## Sr16GdAtO15 (P-6m2)
ML-r2SCAN+rVV10 results
rms band velocity at the Fermi level: 3.1 ×10⁵ m/s

## Ca3Ag2In (P4/mmm)
ML-r²SCAN results
rms band velocity at the Fermi level: 7.0 ×10⁵ m/s